Estimates, from a fitted model

For each compound: ML-estimated energy gap [eV]; ML-estimated atomic volume Ω [Å³]; ML-estimated Debye temperature θ_D [K]; ML-estimated bulk modulus [GPa]
Al6In2CdS13 is 3.1, 21.8, 306, 48
Br₅V₀.₀₁Ge₂.₉₉ is 2.7, 30.3, 143, 15
Mo3 P1 Rb3 S13 is 2.0, 26.4, 181, 16
InHg₄As₅.₅₈Br₀.₄₂ is 0.61, 25.4, 169, 52
Ba2Ga2Se5 is 2.4, 28.9, 200, 38
Zn₀.₉Cd₀.₁Se is 2.5, 23.3, 262, 63
Rb₀.₆Na₀.₄BiS₂ is 1.1, 26.9, 212, 39
In₀.₅₃Ga₀.₃₇B₀.₀₆Al₀.₀₄As is 0.9, 24.6, 280, 69
Sr3Al3Ge2SbO14 is 5.1, 13.23, 469, 110
Ba3 Cl16 In2 P4 is 3.8, 28.6, 173, 18
trigonal Pt₀.₉₅Dy₀.₀₅S₂ (P3̄m1, #164) is 1.0, 18.63, 243, 49
K1 Se2 is 1.6, 31.2, 165, 15
Be1 Cs2 Se2 is 3.6, 33.6, 142, 19
Mn₀.₉Fe₀.₁O is 3.4, 11.18, 491, 140
Bi2 Ga2 I2 O7 Zn2 is 2.8, 18.08, 246, 53
Na₀.₀₆K₀.₉₄H is 5.0, 22.9, 303, 15
Ba3ZnGeSe5S is 2.3, 28.5, 207, 39
C₃.₉₂O₀.₀₈H₃PSe₂ is 2.4, 15.60, 178, 9
Ba0.69Eu0.001Cl1.309I is 2.8, 34.4, 147, 21
In1 Pr1 Te12 Y6 is 0.77, 31.4, 207, 49
monoclinic Gd1 In3 O6 (C2/c, #15) is 3.3, 13.45, 392, 160
C2/m Dy3.99Sm0.01TiSe4O4 is 0.24, 18.97, 277, 80
Mn1 Na1 Se4 Sn1 is 1.4, 27.2, 171, 26
Ga32 Ru6 Se21 is 1.4, 20.4, 267, 68
Cs1 Sc1 Te2 is 1.8, 35.9, 177, 29
monoclinic Ba2 Mn2 Nb2 O13 Te2 (C2/c, #15) is 2.6, 14.34, 337, 80
O4 Sb1 Y1 is 4.3, 12.62, 469, 160
Cs1 Nd1 S3 is 2.5, 29.5, 212, 35
OsAs₀.₅H₀.₅S is 1.5, 16.02, 274, 90
orthorhombic Cs2 Mg1 Sn3 Te8 (P2₁2₁2₁, #19) is 1.0, 39.6, 127, 14
Cc In2SiAg2S6 is 2.4, 22.5, 221, 40
K3Ga3SnSe8 is 2.1, 28.6, 175, 20